Estimates, from a fitted model

For each compound: ML-estimated Debye temperature Θ_D [kelvins]; ML-estimated indentation hardness [GPa]
Co1 In3 Mn1 = 253 3.7
Al8 Fe1 Lu2 = 432 4.7
Ge1 V1 = 480 7.2
Na2C0.8Cu0.2O3 (C2/m) = 417 2.6
Ca1 Ga2 O8 Si2 = 462 7.0
Ba2 O10 Rb1 Ta3 = 356 7.5
Al1 Cl1 Rh2 = 286 3.8
Ba5 Bi5 Ga4 = 154 1.7
Sr2Cu0.99Ni0.01S3 = 293 2.6
Al4 Hf1 Ni1 = 431 7.8
B2Ba3Rh7 = 213 4.5
Ni3 P3 Rb2 = 244 3.9
In1.44V0.56Fe2 = 321 4.9
As1 Co1 Zr1 = 440 7.3
P1 Re3 = 360 13
Hf1 Si4 V2 = 553 11